Machine-learning estimates for possibly hypothetical materials (not simulated directly):

Na3VO5 (P21/c), (100) face by ML-r2SCAN meta-GGA → valence band maximum below the vacuum level 4.9 eV